Surrogate-model predictions

Formula & Symmetry & System & Functional & Remark & Result \\
\hline
InGaZnO₄ & P2/m & pair made of Hf at the Zn position and a Mn interstitial defect, modeled as an ordered alloy & surrogate HSE06 & - & binding energy (positive if they attract) (between neutral defects) 0.2 eV \\
zinc-blende GaAs & - & pair made of Na at the Ga position and Na at the Ga position & estimated HSE06 & shallow levels aren't counted & transition level above valence band (-3/-4) 1.18 eV \\
wurtzite GaN & P6₃mc & vacancy-assisted diffusion of substitutional Ta on Ga sites, -2 charge state & estimated HSE06 & - & migration barrier 2.49 eV \\
rutile SnO₂ & P4₂/mnm & pair made of Zr at the Sn position and a Sn-site vacancy & ML-HSE06 & - & binding energy (positive if they attract) (Zr_Sn(0) + v_Sn(-3) → Zr_Sn–v_Sn(-3)) 1.11 eV \\
zinc-blende AlAs & F-43m & vacancy-assisted diffusion of substitutional Nb on Al sites, -1 charge state & ML-r²SCAN & - & migration barrier 1.98 eV \\
3C-SiC & F-43m & pair made of Sb at the C position and Te at the C position & estimated HSE06 & - & binding energy (positive if they attract) (between neutral defects) -0.89 eV \\
monoclinic HfO₂ & - & pair made of C at the Hf position and Lu at the Hf position & ML-estimated HSE06 & - & binding energy (positive if they attract) (C_Hf(0) + Lu_Hf(-1) → C_Hf–Lu_Hf(-1)) 0.48 eV \\
MgO & Fm-3m & interstitial Cu next to interstitial Mn & estimated HSE06 & - & binding energy (positive if they attract) (Cu_i(+1) + Mn_i(+1) → Cu_i–Mn_i(+2)) 0.16 eV \\
ordered zinc-blende SiGe & F-43m & Au hopping between interstitial positions, neutral & surrogate r²SCAN & - & migration barrier 0.49 eV \\
alpha-Al₂O₃ & - & pair made of Ba at the Al position and N at the O position & ML-predicted HSE06 & - & binding energy (positive if they attract) (Ba_Al(+1) + N_O(+2) → Ba_Al–N_O(+3)) 3.03 eV \\
beta-Ga2O3 & C2/m & interstitial Ga next to interstitial Li & surrogate HSE06 & - & binding energy (positive if they attract) (Ga_i(+1) + Li_i(+1) + 2 e⁻ → Ga_i–Li_i(0)) -0.02 eV \\
2H-WSe₂ & - & pair made of Mg at the W position and Re at the W position & ML-HSE06 & - & binding energy (positive if they attract) (Mg_W(-2) + Re_W(+1) → Mg_W–Re_W(-1)) 0.95 eV \\
rutile TiO₂ & - & pair made of C at the O position and Nb at the Ti position & ML-predicted HSE06 & - & binding energy (positive if they attract) (between neutral defects) 0.86 eV \\
wurtzite AlN & - & pair made of Zn at the Al position and a native N interstitial & surrogate HSE06 & shallow levels aren't counted & transition level above valence band (0/-1) 2.98 eV \\
fcc Au & Fm-3m & vacancy-assisted diffusion of substitutional Zr on Au sites & ML-r²SCAN & - & migration barrier 1.03 eV \\
2H-MoS2 & P63/mmc & Li on Mo's site next to Sn on Mo's site & ML-HSE06 & - & binding energy (positive if they attract) (Li_Mo(-1) + Sn_Mo(0) → Li_Mo–Sn_Mo(-1)) 0.87 eV \\
Si-I & - & pair made of substitutional Ag and substitutional Ag & ML-HSE06 & shallow levels aren't counted & transition level below conduction band (0/-1) 0.46 eV \\
alpha-SnO & P4/nmm & As on O's site next to P on Sn's site & ML-predicted HSE06 & shallow levels aren't counted & transition level above valence band (+1/0) 0.07 eV \\
monoclinic ZrO₂ & P2₁/c & pair made of Cu at the Zr position and a Cu interstitial defect & ML-HSE06 & shallow levels aren't counted & transition level above valence band (-1/-2) 3.24 eV \\
beta-Si₃N₄ & - & pair made of Ta at the Si position and a H interstitial defect & surrogate HSE06 & shallow levels aren't counted & transition level above valence band (0/-1) 4.59 eV \\
zinc-blende GaP & F-43m & In on Ga's site next to interstitial O & ML-predicted HSE06 & - & binding energy (positive if they attract) (In_Ga(0) + O_i(0) → In_Ga–O_i(0)) -0.04 eV \\
α-quartz SiO₂ & - & pair made of Al at the Si position and a Cr interstitial defect & surrogate HSE06 & - & binding energy (positive if they attract) (between neutral defects) 4.93 eV \\
wurtzite ZnO & - & pair made of Be at the Zn position and Li at the Zn position & ML-HSE06 & - & binding energy (positive if they attract) (Be_Zn(0) + Li_Zn(0) → Be_Zn–Li_Zn(0)) 0.52 eV \\
bixbyite Sc₂O₃ & Ia-3 & Cu hopping between interstitial positions, +1 charge state & estimated HSE06 & - & migration barrier 0.89 eV \\